Compound; Symmetry; System; Functional; Remark; Result
Pt₂Cr₂Mg₂S₃O₉; P3̄1c, no. 163; -; ML-r2SCAN meta-GGA; -; minimum lattice thermal conductivity κ_min 1.21 W/mK
BaCu₂O₂(001)/Sr₂Sn(001) interface; -; -; ML-r²SCAN+rVV10; -; interface dipole barrier -0.56 eV
Ga₂Pd₆S₉; F222, no. 22; -; ML-r²SCAN+rVV10 and r²SCAN; -; frequency of the highest polar LO mode 402 1/cm
(110) Ga₇AlAs₈ surface; F4̄3m, no. 216; from the bulk band edges; ML-HSE06 hybrid DFT; -; CBM depth below vacuum 3.93 eV
Cs3Ca3GaAs4; P-1; -; ML-r²SCAN+rVV10; -; Debye temp. 182 K
Se₂PtS₄; Fd3̄m, no. 227; -; ML-r2SCAN meta-GGA; -; vibrational free energy at 50 K 38.0 meV atom⁻¹
Pt₆Hf₂YLa₃; C2/m, no. 12; -; ML-r2SCAN meta-GGA; -; absorptive part of the interband relative permittivity at 1 eV 25.8
NaRb₂AsF₆; R3, no. 146; -; ML-r²SCAN shifted to the HSE06 gap; -; constringence 44.9
Ga₂MgS₄; R3̄m, no. 166; lithium atom occupying a magnesium lattice site; ML-DD-RSH-CAM; further charges may be stable; trap depth Ec − Et (0/-) 1.97 eV
PrYb3S6; P21/m; -; ML-r²SCAN+rVV10; -; smallest eigenvalue of the unscreened plasma frequency tensor 0.40 eV
SnBiSe₃; C2/m, no. 12; -; ML-r²SCAN+rVV10; probably metallic, and in good metals electrons carry most of the heat; minimum lattice thermal conductivity κ_min 0.352 W/mK
TcK₂F₆; P3̄m1, no. 164; -; ML-HSE06 hybrid DFT; -; refractive index 1.495
MoCr₁₅Ba₁₆O₄₈; P1̄, no. 2; -; ML-r²SCAN+U; -; magnetization M 0.003 μB per atom
CaMgS₂; P4/nmm, no. 129; -; ML-r²SCAN+rVV10; -; Debye temp. 487 K
In₂AlSc; Cmcm, no. 63; -; ML-r2SCAN meta-GGA; -; absorptive part of the interband relative permittivity at 3 eV 17.8
In₂CuGe; Amm2, no. 38; -; ML-r2SCAN meta-GGA; -; absorptive part of the interband relative permittivity at 1.25 eV 53.3
VTlK₂Cl₆; P1̄, no. 2; -; ML-r2SCAN meta-GGA; -; r2SCAN band gap before spin-orbit correction 1.14 eV
CuCoY₂; P2₁/m, no. 11; -; ML-r2SCAN meta-GGA; -; average interband ε₂ between 800 and 2500 nm 38.0
FeSbO₄F; C2/c, no. 15; at T = 300 K; ML-r²SCAN+U; -; phonon frequency below which 50% of the heat is carried 73.3 1/cm
Ru₄WTiTm₂; R3̄m, no. 166; -; ML-r2SCAN meta-GGA; -; Young's modulus 232 GPa
PaLaO₄; P2/c, no. 13; -; ML-r2SCAN meta-GGA; -; ⟨ħω_LO⟩ 67.5 meV
In₂OSeF₂; P6₃/m, no. 176; -; ML-r²SCAN with spin–orbit coupling; -; valence-band spin splitting 0.00 meV
Mn₂Ca₄SbF₁₆; Cmc2₁, no. 36; at T = 300 K; ML-r²SCAN+U; -; specific-heat-weighted anharmonic phonon linewidth in percent of frequency 6.42
HfBaOS₂; P4/mmm, no. 123; -; ML-r²SCAN shifted to the HSE06 gap; -; predicted absorption onset energy minus bandgap 0.173 eV